Estimates for ideal, clean interfaces

surrogate r2SCAN+rVV10 gives hexagonal Hf₅Al₃N(10-10) grown on B2 PrMg(110) a work of separation (WoS) of 2.3 J/m². surrogate r2SCAN+rVV10 gives cubic RuAl(111) grown on D0a TaNi₃(010) a work of separation (WoS) of 5.68 J/m². surrogate r2SCAN+rVV10 predicts that hexagonal Hf₅Ge₃(10-10) grown on tetragonal SrTiN₂(001) (remark: this method failed a lab check: work of separation) has a work of separation (WoS) of 1.97 J/m². surrogate r2SCAN+rVV10 gives fcc Al(111) grown on cubic ScPd₃(100) a work of separation (WoS) of 4 J/m². surrogate r2SCAN+rVV10 predicts that cubic ZrRu(110) grown on tetragonal BaMoO₄(101) (remark: this method failed a lab check: work of separation) has a work of separation (WoS) of 1.1 J/m². surrogate r2SCAN+rVV10 predicts that cubic Pd₃Sn(100) grown on fcc Pd(100) has a work of separation (WoS) of 4.09 J/m². surrogate r2SCAN+rVV10 predicts that tetragonal FePd(101) grown on tetragonal TiGa₃(001) has a work of separation (WoS) of 3.44 J/m². surrogate r2SCAN+rVV10 gives cubic AlP(110) grown on antiperovskite Na₃OCl(110) a work of separation (WoS) of 0.88 J/m². surrogate r2SCAN+rVV10 gives cubic ZrB₁₂(100) grown on cubic LiCl(100) (remark: this method failed a lab check: work of separation) a work of separation (WoS) of 0.48 J/m². surrogate r2SCAN+rVV10 predicts that Al(001) on Mo₂N(001) (remark: this method has passed no lab check, and failed one on pairs that react) has an interfacial cleavage energy of 2.91 J/m². surrogate r2SCAN+rVV10 predicts that C2/c CaGa4O7(100) on P21 Te2O5(001) has a work of separation (WoS) of 1.11 J/m². surrogate r2SCAN+rVV10 gives cubic LaNi₂(100) grown on hexagonal GaN(10-10) (remark: this method failed a lab check: work of separation) a work of separation (WoS) of 2.45 J/m². surrogate r2SCAN+rVV10 predicts that fcc Cu(100) grown on monoclinic CuNbO₃(110) (remark: this method failed a lab check: work of separation) has a work of separation (WoS) of 1.18 J/m². surrogate r2SCAN+rVV10 predicts that cubic CdTe(110) grown on monoclinic V₂O₅(001) has a work of separation (WoS) of 0.43 J/m². surrogate r2SCAN+rVV10 predicts that cubic LaMg(100) grown on cubic SrS(100) (remark: this method failed a lab check: work of separation) has a work of separation (WoS) of 0.68 J/m². surrogate r2SCAN+rVV10 predicts that trirutile MgSb₂O₆(100) grown on orthorhombic ThSe₂(100) has a work of separation (WoS) of 0.81 J/m². surrogate r2SCAN+rVV10 gives Pnma PbBi2S4(001) on I4/mmm Sr3Ti2O7(001) a work of separation (WoS) of 0.43 J/m². surrogate r2SCAN+rVV10 predicts that cubic TiIr₃(110) grown on cubic ZnAl₂O₄(110) (remark: this method failed a lab check: work of separation) has a work of separation (WoS) of 2.3 J/m². surrogate r2SCAN+rVV10 predicts that hexagonal Cr₂AlC(0001) grown on orthorhombic FeAl₆(111) has a work of separation (WoS) of 4.34 J/m². surrogate r2SCAN+rVV10 predicts that trigonal La₂O₂S(0001) grown on trigonal Rb₂PtC₂(11-20) has a work of separation (WoS) of 0.54 J/m². surrogate r2SCAN+rVV10 gives hexagonal Sr(10-10) grown on bcc Cr(110) a work of separation (WoS) of 1.91 J/m². surrogate r2SCAN+rVV10 predicts that Fm-3m Ni(100) on P-6m2 WN(0001) has a work of separation (WoS) of 6.1 J/m². surrogate r2SCAN+rVV10 gives 1T-PdTe₂(0001) grown on cubic LiCl(100) (remark: this method failed a lab check: work of separation) a work of separation (WoS) of 0.23 J/m². surrogate r2SCAN+rVV10 gives cubic ZrOS(110) grown on cubic CdS(110) a work of separation (WoS) of 1.24 J/m².